Machine-learning estimates, not calculations

According to ML-DFT-HSE06, the complex formed by a Cl-on-N substitution and a Hf-on-Ga substitution in gallium(III) nitride has a binding energy (positive if they attract) (Cl_N(+2) + Hf_Ga(+1) → Cl_N–Hf_Ga(+3)) of -1.14 eV.
At the ML-estimated DFT-HSE06 level, the complex formed by a K-on-Hf substitution and a Mo-on-Hf substitution in monoclinic hafnium dioxide shows a binding energy (positive if they attract) (K_Hf(0) + Mo_Hf(+2) → K_Hf–Mo_Hf(+2)) of 0.26 eV.